Compound & Space group & Case & Method & Remark & Result \\
\hline
monoclinic Zn4HfN4 & #15 & (11-2) surface & ML-r²SCAN+rVV10 & - & valence band maximum below the vacuum level 4.49 eV \\
Sn0.46Al0.3In0.17Zn0.07O1.7 glass & - & - & ML-r²SCAN+rVV10 & a learned potential made the glass & formation energy -2.15 eV per atom \\
(SiO2)0.582(Al2O3)0.22(Y2O3)0.163(Sc2O3)0.035 glass & - & - & ML-HSE06 & a learned potential made the glass & predicted Eg (with band tails) 5.69 eV \\
Pd2In6Bi & C2/m & - & ML-r²SCAN & - & ΔHf -0.23 eV per atom \\